The (100) surface of SrB2O4 (Pnma) was studied in an ML model of the study of adsorption in HSE06 (starting from r²SCAN+rVV10's structures), where its ΔE_ads(CO) at the HSE06 level equals -0.07 eV.
Within an ML model of the study of adsorption in HSE06 (starting from r²SCAN's structures), the (100) CHf₄N₃ surface (Pm3̄m, no. 221) is found to have a Cl adsorption energy (HSE06) of -2.42 eV.
Within an ML model of the study of adsorption in HSE06+D4 (starting from r²SCAN's structures), the (130) CuNaO surface (Cmcm, no. 63) is found to have a HSE06-D4 E_ad of Cl of -0.92 eV.
the (100) CoGa₅Sc₃ surface (Amm2, no. 38) was studied in an ML model of the study of adsorption in HSE06+D4 (starting from r²SCAN+rVV10's structures), where its HSE06-D4 E_ad of O equals -2.36 eV.
the (210) Cl₅OTe₇Ti surface (Pcca, no. 54) was studied in an ML model of the study of adsorption in HSE06+D4 (starting from r²SCAN's structures), where its ΔE_ads(CO) at the HSE06-D4 level equals -0.24 eV.
Within ML-r2SCAN, the (130) surface of Fe2Ni13 (Fmmm) is found to have a S adsorption energy (r2SCAN) of -2.22 eV.
The (111) surface of RuIr7 (Fm-3m) was studied in ML-RPBE, where its N adsorption energy (RPBE) equals -0.20 eV.
the (011) AgCaTe₂ surface (P2/m, no. 10) was studied in an ML model of the study of adsorption in HSE06+D4 (starting from r²SCAN's structures), where its ΔE_ads(CO) at the HSE06-D4 level equals -0.43 eV.
the (201̄) Dy₂FeGa₇Pt₈ surface (P1, no. 1) was studied in ML-RPBE, where its C adsorption energy (RPBE) equals 2.98 eV.
the (101̄1) CuLaSTe surface (R3̄m, no. 166) was studied in ML-RPBE, where its H adsorption energy (RPBE) equals 0.69 eV.
the (113) Ga₅O₁₃Tc₅ surface (P4̄m2, no. 115) was studied in an ML model of the study of adsorption in HSE06+D4 (starting from r²SCAN's structures), where its HSE06-D4 E_ad of O equals 0.09 eV.
The (001) surface of VC3 (Pmmn) was studied in an ML model of the study of adsorption in HSE06+D4 (starting from r²SCAN's structures), where its HSE06-D4 E_ad of N equals 0.11 eV.
the (100) Al₃C₃Y surface (Pbca, no. 61) was studied in an ML model of the study of adsorption in HSE06+D4 (starting from r²SCAN's structures), where its HSE06-D4 E_ad of S equals -2.28 eV.
Within an ML model of the study of adsorption in HSE06 (starting from r²SCAN's structures), the (112̄0) Ca₃S₂ScSe₂ surface (P6̄m2, no. 187) is found to have a ΔE_ads(CO) at the HSE06 level of -1.12 eV.
the (103) CuFeNi₂ surface (I4/mmm, no. 139) was studied in ML-RPBE, where its O adsorption energy (RPBE) equals -0.10 eV.
Within ML-r2SCAN, the (110) CoMg surface (Pm3̄m, no. 221) is found to have a S adsorption energy (r2SCAN) of -2.64 eV.
Within ML-RPBE, the (110) B₃IrTa surface (Cmcm, no. 63) is found to have a H adsorption energy (RPBE) of -0.40 eV.
Within ML-RPBE, the (111) Ag₄Cr₃ surface (P2/m, no. 10) is found to have an energy of adsorption of OH (GGA-RPBE) of -0.64 eV.
The (111) surface of ThRh2 (Fd-3m) was studied in ML-RPBE, where its S adsorption energy (RPBE) equals -2.78 eV.
the (010) CCr₂Pt surface (Pc, no. 7) was studied in ML-RPBE, where its energy of adsorption of OH (GGA-RPBE) equals -0.70 eV.
the (211) Ge₂Ni₉Pt surface (Im3̄m, no. 229) was studied in ML-RPBE, where its N adsorption energy (RPBE) equals -0.14 eV.
Within an ML model of the study of adsorption in HSE06 (starting from r²SCAN's structures), the (111) Ir₇Sn surface (Fm3̄m, no. 225) is found to have a ΔE_ads(OH) at the HSE06 level of 0.39 eV.
The (112) surface of Mg6Ga4FeHg3 (P4/mmm) was studied in ML-RPBE, where its N adsorption energy (RPBE) equals -0.17 eV.
the (101̄0) Hg₂Zn₇ surface (P3̄m1, no. 164) was studied in ML-r2SCAN, where its E_ads of CO (r2SCAN) equals -0.18 eV.
Within ML-RPBE, the (01-12) surface of Ta5Si (P-3m1) is found to have an O adsorption energy (RPBE) of -2.45 eV.
Within ML-RPBE, the (110) surface of Pt2CuAu3In2 (P-4m2) is found to have an energy of adsorption of CO (GGA-RPBE) of -0.82 eV.
Within ML-RPBE, the (111) N₃Ta₂ surface (Cm, no. 8) is found to have an O adsorption energy (RPBE) of -0.89 eV.
Within ML-r2SCAN, the (0001) surface of Ru2TiO6 (P-31m) is found to have a F adsorption energy (r2SCAN) of 0.19 eV.
Within an ML model of the study of adsorption in HSE06+D4 (starting from r²SCAN's structures), the (201̄) C₅O₃Ru₂Sn₆ surface (C2/c, no. 15) is found to have a ΔE_ads(CO) at the HSE06-D4 level of -1.09 eV.
Within ML-r2SCAN, the (101̄4) P₂ScSe₆ surface (R3, no. 146) is found to have a H adsorption energy (r2SCAN) of -0.26 eV.
Within ML-r2SCAN, the (0001) ErNb₄Se₈ surface (P6₃/mmc, no. 194) is found to have an O adsorption energy (r2SCAN) of -0.41 eV.
Within an ML model of the study of adsorption in HSE06 (starting from r²SCAN's structures), the (001) surface of La6Zn2In (Immm) is found to have an O adsorption energy (HSE06) of -3.23 eV.